Estimates for ideal, clean interfaces

According to estimated r2SCAN+rVV10, I4/mmm Pa(110) on Im-3m Nb(110) has an ideal work of separation (W$_{sep}$) of 3.73 J/m2.
At the estimated r2SCAN+rVV10 level, Cmcm Hf3AlN(001) on Pnma SnSe(100) (remark: this method failed a lab check: work of separation) shows an ideal work of separation (W$_{sep}$) of 1.73 J/m2.
According to estimated r2SCAN+rVV10, Sr$_{3}$SiO(010) covered by Nb$_{2}$B$_{3}$(010) (remark: this method failed a lab check: work of separation) has an ideal work of separation (W$_{sep}$) of 1.32 J/m2.
At the estimated r2SCAN+rVV10 level, ZrW$_{2}$(110) covered by V(110) shows an ideal work of separation (W$_{sep}$) of 5.11 J/m2.
At the estimated r2SCAN+rVV10 level, Sr$_{2}$B$_{2}$O$_{5}$(100) covered by Pd(110) (remark: this method failed a lab check: work of separation) shows an ideal work of separation (W$_{sep}$) of 0.93 J/m2.
At the estimated r2SCAN+rVV10 level, TbPO$_{4}$(110) covered by Sc$_{2}$C(0001) (remark: this method failed a lab check: work of separation) shows an ideal work of separation (W$_{sep}$) of 2.05 J/m2.
At the estimated r2SCAN+rVV10 level, P4/mmm MnPd(001) on Fm-3m Al(110) shows an ideal work of separation (W$_{sep}$) of 3.56 J/m2.
At the estimated r2SCAN+rVV10 level, CuAu(001) covered by CuTe(001) shows an ideal work of separation (W$_{sep}$) of 1.45 J/m2.
At the estimated r2SCAN+rVV10 level, Ba$_{2}$ZrO$_{4}$(001) covered by RuSi(100) shows an ideal work of separation (W$_{sep}$) of 1.15 J/m2.
According to estimated r2SCAN+rVV10, LaMg(100) covered by MoSi$_{2}$(101) has an ideal work of separation (W$_{sep}$) of 2.8 J/m2.
According to estimated r2SCAN+rVV10, Pa-3 MgSe2(100) on I-42d CdSnAs2(101) has an ideal work of separation (W$_{sep}$) of 0.43 J/m2.
At the estimated r2SCAN+rVV10 level, RbHoSe$_{2}$(10$\bar{1}$4) covered by Na$_{2}$Te(110) shows an ideal work of separation (W$_{sep}$) of 0.36 J/m2.
According to estimated r2SCAN+rVV10, P4/nmm BiOBr(001) on R-3m NaLuS2(10-14) has an ideal work of separation (W$_{sep}$) of 0.45 J/m2.
According to estimated r2SCAN+rVV10, R-3m Y2C(10-14) on Cmc21 MoP2(010) has an ideal work of separation (W$_{sep}$) of 2.14 J/m2.
At the estimated r2SCAN+rVV10 level, Bi$_{2}$O$_{2}$Se(112) covered by In(101) (remark: this method failed a lab check: work of separation) shows an ideal work of separation (W$_{sep}$) of 0.83 J/m2.
At the estimated r2SCAN+rVV10 level, BaF$_{2}$(111) covered by SrHg(110) (remark: this method failed a lab check: work of separation) shows an ideal work of separation (W$_{sep}$) of 0.59 J/m2.
According to estimated r2SCAN+rVV10, BeS(110) covered by LaMg(110) (remark: this method failed a lab check: work of separation) has an ideal work of separation (W$_{sep}$) of 1.01 J/m2.
According to estimated r2SCAN+rVV10, ZnP$_{2}$(001) covered by LuPd(110) (remark: this method failed a lab check: work of separation) has an ideal work of separation (W$_{sep}$) of 1.78 J/m2.
According to estimated r2SCAN+rVV10, Cmcm Hf3AlN(021) on C2/m Ga2O3(100) (remark: this method failed a lab check: work of separation) has an ideal work of separation (W$_{sep}$) of 2.47 J/m2.
According to estimated r2SCAN+rVV10, CaPtO$_{3}$(010) covered by V$_{2}$O$_{5}$(001) has an ideal work of separation (W$_{sep}$) of 1.84 J/m2.
At the estimated r2SCAN+rVV10 level, Pm-3m MgPd(110) on Pm-3m TiIr3(110) shows an ideal work of separation (W$_{sep}$) of 3.47 J/m2.
At the estimated r2SCAN+rVV10 level, the Bi(0001)/NbN(001) interface (remark: this method has passed no lab check, and failed one on pairs that react) shows a separation work of 0.86 J/m2.
According to estimated r2SCAN+rVV10, P63/mmc Nd(0001) on Fm-3m Mg2Ge(110) (remark: this method failed a lab check: work of separation) has an ideal work of separation (W$_{sep}$) of 1.63 J/m2.
According to estimated r2SCAN+rVV10, BaSe$_{3}$(001) covered by Pb(111) (remark: this method failed a lab check: work of separation) has an ideal work of separation (W$_{sep}$) of 0.53 J/m2.